Estimated by a model fitted to DFT

{"formula": "alpha-GaN", "case": "Ga-site Si next to Ga-site Cu", "xc": "surrogate hybrid DFT (HSE06)", "pair binding energy (positive = bound) for (Cu_Ga–Si_Ga)⁺¹ formed from Cu_Ga⁰ + Si_Ga⁺¹ [eV]": 0.21}
{"formula": "monoclinic HfO2", "sg": "P21/c", "case": "Hf-site Ta next to O-site I", "xc": "ML-hybrid DFT (HSE06)", "pair binding energy (positive = bound) for (I_O–Ta_Hf)⁺⁶ formed from I_O⁺⁵ + Ta_Hf⁺¹ [eV]": -0.92}